Values estimated by a neural network for possibly hypothetical materials (not calculations)

We ran ML-r2SCAN+rVV10 with HSE06 band edges on Pm-3m BaMoO3(111) on Cmce Ba5Sb4(001) (remark: this method failed a lab check) and found that its electron barrier is 0.41 eV. We ran ML-r2SCAN+rVV10 with HSE06 band edges on a tellurium vacancy in monoclinic CdBeTe2 (Cm, #8) (in the growth regime where the defect forms most readily) (remark: further charges may be stable) and found that its formation energy with Fermi level in mid gap is 1.76 eV. We ran ML-r2SCAN with HSE06 band edges on NbO on CdTe(001) (remark: this method failed a lab check) and found that its electron barrier is 0.49 eV. We ran ML-HSE06 on a learned potential's paths on barium diffusion via vacancies in tetragonal Ti7PtBa8O24 (I4mm, #107) (ion charge: 2, path: the easiest) and found that its migration barrier is 4.20 eV. We ran an ML model of the study of adsorption in HSE06+D4 (starting from r2SCAN+rVV10's structures) on the monoclinic Al2Co4GeSi2 (100) surface (C2/m, #12) and found that its adsorption energy of O by HSE06+D4 is -0.73 eV. When the interface between a-Lu0.6Y0.4O1.5 and MoS2 monolayer is calculated with ML-r2SCAN with hybrid band edges (remark: a learned potential made the glass; this method failed a lab check), the electron barrier is 3.35 eV. When TiW on amorphous ZrO2 with 2 O/nm² between them is calculated with ML-r²SCAN (remark: a learned potential made the glass), the unrelaxed work of separation is 4.14 J/m². When CsKRb4B2As4 (P1) (at 300 K) is calculated with ML-r2SCAN+rVV10, the isotopically pure lattice thermal conductivity is 0.35 W/(m K).